Machine-learning estimates, not calculations

alpha-Al2O3 (space group R-3c), Ba_Al-O_i pair by ML-HSE06 => binding energy (attraction positive) for Ba_Al(+2) + O_i(+1) → Ba_Al–O_i(+3) 0.72 eV
polar orthorhombic HfO2 (space group Pca21), interstitial Be next to interstitial Li by surrogate HSE06 => binding energy for E_F pinned at the host's own trapped hole's level -0.16 eV
wurtzite BeO, interstitial Fe next to interstitial H by ML-estimated HSE06 => stabilization energy of the pair in Fe_i(+3) + H_i(+1) → Fe_i–H_i(+4) -2.01 eV
InGaZnO4 (space group P2/m), tin substituting for zinc paired with a Co_i interstitial, an ordered alloy by surrogate HSE06 => stabilization energy of the pair in Sn_Zn(+2) + Co_i(+2) → Sn_Zn–Co_i(+4) -1.57 eV
β-Ga2O3 (space group C2/m), complex of Cl replacing an O atom and interstitial Cr by surrogate HSE06 => binding energy with pair and constituents neutral 0.03 eV
zinc-blende GaAs (space group F-43m), nearest-neighbor pair of substitutional Mg on the Ga sublattice and substitutional Fe on the Ga sublattice by surrogate HSE06 => binding energy (positive if they attract) (Fe_Ga(-1) + Mg_Ga(-1) → Fe_Ga–Mg_Ga(-2)) -0.27 eV
bixbyite In2O3, extra, interstitial O atom beside F in place of one O atom by ML-predicted HSE06 => binding energy (attraction positive) for F_O(+1) + O_i(0) → F_O–O_i(+1) 0.21 eV
4H-SiC, single Sc atom replacing Si as a nearest neighbour of Si at an interstitial site by ML-estimated HSE06 => binding energy, neutral complex from neutral partners 2.9 eV